Approximate values: calculated results with some random noise added.

Approximate r²SCAN puts the binding energy of the complex for (Si_Al-Zr_Al)[0] formed from Si_Al[+1] + Zr_Al[-1] (energy cost of separating the pair) for Si on Al's site next to Zr on Al's site in α-Al2O3 (R-3c) at about 2.1 eV.
For a system consisting of Sn in place of Al or In at the interface of In0.5Al0.5As on InP(001) (1.43×10¹⁴ per cm²), the approximate HSE interface segregation energy with respect to a bulk-like site in InP is about -0.1 eV.
Approximate HSE puts the trap level Et − Ev (+1/0) for Sc_Hf in monoclinic hafnium dioxide (remark: the host may rearrange around Sc_Hf(+1)) at 0.40 eV.
Modelling P_Si–H_i in 3C-carborundum with approximate HSE, one finds that the metastable trap depth Ec − Et (+1/0) is 1.1 eV.
Property: trap level Et − Ev (+1/0); system: Al_Zr–Al_Zr in baddeleyite (zirconium oxide) (remark: the host may rearrange around Al_Zr–Al_Zr(+1); a lower state of Al_Zr–Al_Zr(+1) may be missing); approximate r²SCAN value: 0.28 eV.
Going by approximate r²SCAN with HSE06 band edges, the n-type Schottky barrier height for Ti2Ga3 on Ge(111) (remark: this method failed its lab check) should be about 0.58 eV.
The n-type Schottky barrier height for HfSi2 on ZnO(10-10) (remark: this method failed its lab check), according to approximate r²SCAN with HSE06 band edges, is -0.31 eV.
As for the O-doped Ru (10-12) GB (substitutional, loose site), the grain boundary segregation energy per defect with approximate r²SCAN comes out at about 0.3 eV.
Evaluating the n-SBH change for substitutional In on Si site 2 of plane 3, with 4 Si nearest neighbors, in sample 5 of an amorphous Ti0.50Si0.50 contact to Si with approximate r²SCAN (VASP, relaxed, spin orbit: False) gives 0.3 eV.
Approximate r²SCAN+rVV10 with HSE06 band edges predicts the electron barrier from La2O3 into InF3 for R-3c InF3(0001) on P-3m1 La2O3(0001) to be -2.9 eV.
